Machine-learning estimates, not calculations

According to ML-HSE06 hybrid DFT, a nearest-neighbor Zn_Ga–Zn_Ga pair in 3C-gallium phosphide has an E_bind for E_F at midgap (positive if bound) of -0.35 eV.